Estimated by a model fitted to DFT

With ML-predicted r2SCAN+rVV10, we obtain for the TiAlN2(001) [rock salt (100)]/CaTi2O4(001) interface a separation work of 2.4 J/m^2.

With ML-predicted r2SCAN+rVV10, we obtain for P21/c GeS2(001) on Pnnm CaCl2(100) a separation work of 0.1 J/m^2.

Calculations on the nickel diantimonide (101)/Zr2Ni(110) interface with ML-predicted r2SCAN+rVV10 yield a separation work of 2.9 J/m^2.

With ML-predicted r2SCAN+rVV10, we obtain for P21/c NdS2(100) on P4mm PbTiO3(100) a separation work of 1.4 J/m^2.